formula, symmetry, theory, intrinsic resistivity at 300 K [μΩ·cm]
Pd20Zn3P6, Fm-3m, ML-r2SCAN, 56